# Neural-network predictions for known or invented materials

We ran ML-r2SCAN+U on MgMn2CoNiPdF12 (space group Cmc21) and found that its predicted band gap is 1.4 eV.
We ran ML-r2SCAN with HSE06's shift on B$_{31.1}$Ba$_{13.8}$Ta$_{4.4}$O$_{8.6}$N$_{42}$ glass (remark: a learned potential made the glass; this method failed a lab check) and found that its predicted Tauc gap is 3.4 eV.
When a neutral missing O atom in O$_8$TaTlV$_2$ (space group P$\bar{1}$) (under oxygen-rich conditions) is calculated with ML-DFT-r2SCAN, the formation energy is 4.1 eV.
When Ca$_3$ErGa$_3$NiP (space group I4/mmm) is calculated with ML-DFT-r2SCAN, the formation energy is -0.8 eV/atom.
We ran ML-DFT-r2SCAN on CaAgRhGe2 (space group I-4m2) and found that its plasma frequency is 4.8 eV.
When Pt(001) on top of V-terminated SrVO$_3$(001) is calculated with ML-r2SCAN+rVV10 (remark: this method failed a lab check), the work of separation is 1.7 J/m².
When Ag$_7$MgZn$_5$ (130) (space group Imm2) is calculated with ML-DFT-r2SCAN, the work function is 4.2 eV.
When CoFeGa$_5$ (space group P4/mmm) is calculated with ML-DFT-r2SCAN, the plasma frequency is 3.5 eV.